| compound | space group | functional | result |
|---|---|---|---|
| Au1 B1 Mn1 Pd1 | R3m | ML-DFT (r2SCAN) | density of states at the Fermi energy 0.333 per eV per atom |
| Ag2 Br10 Cl4 Mo1 W2 | P-1 | ML-r²SCAN+U+rVV10 shifted to the HSE06 gap | predicted absorption onset energy minus bandgap 0.085 eV |
| B2 Ba2 Ir1 | Immm | ML-DFT (r2SCAN) | imaginary part of the interband dielectric function at 2 eV 8.9 |
| Ge4 In3 Si2 | P-1 | ML-DFT (r2SCAN) | LSPR quality factor −ε′/ε″ (λ = 633 nm) 0.02 |
| K2 Mo1 Se4 | Pnma | ML-DFT (r2SCAN) | bandgap (r2SCAN, SOC not included) 1.08 eV |
| Co1 La1 Ni1 V9 | P4mm | ML-DFT (r2SCAN) | imaginary part of the interband dielectric function at 0.5 eV 100 |
| Cs2 F15 Fr1 Pu3 | Pc | ML-r²SCAN shifted to the HSE06 gap | theoretical maximum power conversion efficiency of a 0.5 μm thick solar cell from direct absorption 0.3 % |
| In1 Pb3 Te4 | Cmcm | ML-r²SCAN+rVV10 | cohesive energy per atom 3.06 eV per atom |
| Ba1 La1 Pb4 Si69 | P3m1 | ML-DFT (r2SCAN) | Debye temperature from the mean phonon frequency 565 K |
| Se4 Y3 | Cmmm | ML-DFT (r2SCAN) | hydrostatic bulk modulus 58 GPa |
| Mn2 O5 Y1 | Pbam | ML-r²SCAN+U | lattice vibrational free energy at 298 K 53 meV per atom |
| O9 Sr2 V3 | P21/c | ML-r²SCAN+U | volume per atom 13.6 Å³/atom |